Crystal, Symmetry, Method, Intraband plasma frequency [eV]
Mn2PtN, P63/mmc, ML-r2SCAN, 3.09